| Crystal | Symmetry | System | Theory | Remark | Result |
|---|---|---|---|---|---|
| Mo3S4 on ZnTe(001) | - | - | ML-r²SCAN with HSE06 band edges | this method failed a lab check | E_c − E_F at the interface 1.49 eV |
| In0.375Al0.625P/In0.1875Ga0.8125As on GaAs(001) | - | - | ML-HSE06 with spin–orbit coupling | this method failed a lab check | conduction band offset of the second layer with respect to the first layer -0.24 eV |
| GaSc3O6 | P1 | zirconium replacing scandium (Zr_Sc) | ML-r²SCAN with HSE06 band edges | further charges may be stable | (0/-1) acceptor level above the valence band 5.24 eV |
| amorphous Sb50La50 oxynitride with 40% N | - | - | an ML model of a learned potential | - | mass density 5.59 g/cm³ |
| melt-quenched amorphous Mg-Y-Al-O-N (cation ratio Mg:Y:Al = 52:37:11, N/(N+O) = 0.15) | - | - | ML-DFT (r2SCAN) | a learned potential made the glass | estimated band gap including tail states 2.82 eV |
| Lu3Si6N11 | P4bm | - | ML-DFT (r2SCAN) | - | G-modulus 102 GPa |
| RbIrSe2 | R-3m | (01-12) surface | ML-r²SCAN+rVV10 | - | VBM depth below vacuum 3.55 eV |
| Mg3O2S | P3 | - | ML-DFT (r2SCAN) | - | heat of formation -2.41 eV per atom |
| Th8H16Se7S | C2 | - | ML-r²SCAN+rVV10 | - | G-modulus 52 GPa |
| monolayer arsenene on Cu(100) | - | - | ML-r²SCAN+rVV10 with HSE06 band edges | this method failed a lab check | E_c − E_F at the interface 0.70 eV |
| amorphous Nb55Mo40Zr5 oxide | - | - | ML-r²SCAN with HSE06's shift | a learned potential made the glass; this method failed a lab check | estimated Tauc gap 3.98 eV |
| BaBi6O20As4 | P-1 | - | ML-DFT (r2SCAN) | - | static dielectric constant κ 32.9 |
| MgCa2SbAs | Cmc21 | - | ML-r²SCAN+rVV10 | - | heat of formation -1.18 eV per atom |
| crystalline CuIr on amorphous HfSiO4 with 7 O/nm² between them | - | - | ML-DFT (r2SCAN) | a learned potential made the glass | unrelaxed W_sep 1.10 J m⁻² |
| Rh2SrGe2 | I4/mmm | - | ML-DFT (r2SCAN) | - | ω_p 3.93 eV |
| Ti3MnTe8 | Cm | - | ML-DFT (r2SCAN) | - | heat of formation -0.70 eV per atom |
| Pm-3m ScAl3 (110)/P213 RuSi (100) interface | - | - | ML-r²SCAN+rVV10 with HSE06 band edges | this method failed a lab check | E_c − E_F at the interface 0.41 eV |
| ZrCrNa2Se4 | P2/m | (001) slab | ML-DFT (r2SCAN) | - | surface formation energy 0.48 J m⁻² |
| junction between Si0.1875Ge0.75Sn0.0625 and Si grown on Ge(001) | - | - | ML-HSE06 with spin–orbit coupling | this method failed a lab check | conduction band offset of the second layer with respect to the first layer -0.81 eV |
| IrFe2YB2 | R-3m | - | ML-DFT (r2SCAN) | - | heat of formation -0.42 eV per atom |
| Pna21 CdP2 (100) with a Fm-3m LiCl (100) overlayer, fit 2 | - | - | ML-r²SCAN+rVV10 with HSE06 band edges | - | valence band offset of the film with respect to the substrate -3.29 eV |
| Fe2Zn8O11 | P2 | (411) slab | ML-r²SCAN+U+rVV10 | - | VBM depth below vacuum 5.75 eV |
| Al2ZnMg2 | C2/c | - | ML-DFT (r2SCAN) | - | electron-phonon resistivity at 300 K 10.8 micro-ohm cm |
| junction between Al0.75Ga0.25As0.5625Sb0.4375 and Ga0.25In0.75P grown on InP(001) | - | - | ML-HSE06 with spin–orbit coupling | this method failed a lab check | conduction band offset of the second layer with respect to the first layer -0.61 eV |